These calculated values have been blurred a little, so none is exact

[approximate HSE06] 4H-SiC, C on Si's site next to C on Si's site: charge-neutral pair binding energy = -0.04 eV
[approximate HSE06] hexagonal GaN, Cd in place of one Ga atom next to a vacant N site: fixed-charge binding energy (q = 0) = 2.11 eV
[approximate HSE06] A-type La2O3, Y on La's site next to interstitial O: binding energy (positive if they attract) (Y_La(0) + O_i(0) → Y_La–O_i(0)) = 0.71 eV
[approximate HSE06] silicon, Sb_Si-Si_i complex (remark: the host may rearrange around Sb_Si–Si_i(-1)): pair binding energy (Sb_Si(+1) + Si_i(-1) + e⁻ → Sb_Si–Si_i(-1)) = 0.39 eV
[approximate HSE06] HfO2 [Pca21], one Sc atom in place of a host Hf atom and the F-on-O substitution on neighbouring sites: binding energy in the neutral charge state = 5.42 eV
[approximate HSE06] bixbyite In2O3, C at a site normally held by O as a nearest neighbour of the F interstitial (remark: C_O–F_i(+2) can rearrange into a lower defect; the host may rearrange around C_O(+4); F_i can rearrange into a lower defect): binding energy of the +2 complex = 1.74 eV
[approximate HSE06] α-Al2O3, Ti_Al substitution beside Ge in place of one Al atom: binding energy for Ge_Al(-1) + Ti_Al(-1) → Ge_Al–Ti_Al(-2) = -0.28 eV
[approximate HSE06] hafnon, HfSiO4, complex of a single F atom replacing O and substitutional Ti on the Hf site at nearest-neighbour separation: binding energy (positive if they attract) (F_O(+1) + Ti_Hf(0) → F_O–Ti_Hf(+1)) = -0.07 eV
[approximate HSE06] zinc-blende GaSb, Te on Sb's site next to a vacancy of Ga: binding energy in the neutral charge state = 1.36 eV
[approximate HSE06] monoclinic ZrO2, Si on the Zr site next to Ta substituting for Zr: binding energy associated with Si_Zr(-1) + Ta_Zr(0) → Si_Zr–Ta_Zr(-1) = 0.38 eV
[approximate HSE06] α-quartz SiO2, N substituting for O next to a Li_i interstitial (remark: the host may rearrange around N_O–Li_i(-2); some electrons of N_O–Li_i(-2) may be the host's own; the host may rearrange around Li_i(-1)): binding energy of the pair in charge state -2 = -0.49 eV
[approximate HSE06] wurtzite AlN, V_Al-V_N complex (remark: v_Al can rearrange into a lower defect): binding energy (attraction positive) for v_Al(-3) + v_N(+1) → v_Al–v_N(-2) = 3.55 eV
[approximate HSE06] β-Ga2O3, Mg-on-Ga substitution adjacent to the Zn-on-Ga substitution: binding energy of the complex formed via Mg_Ga(-1) + Zn_Ga(0) → Mg_Ga–Zn_Ga(-1) = -0.46 eV
[approximate HSE06] SiGe, ordered as zinc blende (the real alloy is random), C occupying one Si site directly beside interstitial F (remark: C_Si–F_i(+1) can rearrange into a lower defect; C_Si(0) can rearrange into a lower defect; F_i(+1) can rearrange into a lower defect; F_i can rearrange into a lower defect): charge-conserving binding energy for C_Si(0) + F_i(+1) → C_Si–F_i(+1) = 0.74 eV
[approximate HSE06] Hf0.5Zr0.5O2 in hafnia's polar orthorhombic form, with Hf and Zr in alternate (001) planes, Sc on Hf's site next to Si on Hf's site: charge-neutral pair binding energy = 0.52 eV
[approximate HSE06] h-BN [P63/mmc], one B atom in place of a host N atom adjacent to one Be atom in place of a host B atom: fixed-charge binding energy for B_N(0) + Be_B(-1) → B_N–Be_B(-1) = -0.5 eV